Estimated by a model fitted to DFT

CuInSe<sub>2</sub>(110) on a Rb<sub>2</sub>Te(110) substrate by ML-r²SCAN+rVV10 -> work of separation W<sub>sep</sub> 0.6 J m⁻²
InP(110) on a LaInO<sub>3</sub>(110) substrate by ML-r²SCAN+rVV10 -> work of separation W<sub>sep</sub> 1.1 J m⁻²
Pbca ZnAs(100) on P-3m1 MgI2(0001) by ML-r²SCAN+rVV10 -> work of separation W<sub>sep</sub> 0.2 J m⁻²
Zr<sub>3</sub>O(0001) on a NiS(02-21) substrate by ML-r²SCAN+rVV10 -> work of separation W<sub>sep</sub> 4.1 J m⁻²
Ti<sub>3</sub>AlC(110) on an Al(100) substrate by ML-r²SCAN+rVV10 -> work of separation W<sub>sep</sub> 3.9 J m⁻²
MgCu<sub>2</sub>(111) on a Ba<sub>3</sub>P<sub>2</sub>O<sub>8</sub>(0001) substrate by ML-r²SCAN+rVV10 (remark: this method failed a lab check: work of separation) -> work of separation W<sub>sep</sub> 0.4 J m⁻²
Pm-3m LuPd(100) on Pm-3m Pd3Sn(110) by ML-r²SCAN+rVV10 -> work of separation W<sub>sep</sub> 4.2 J m⁻²
Ni<sub>3</sub>Sn<sub>4</sub>(100) on an Ir(100) substrate by ML-r²SCAN+rVV10 -> work of separation W<sub>sep</sub> 3.9 J m⁻²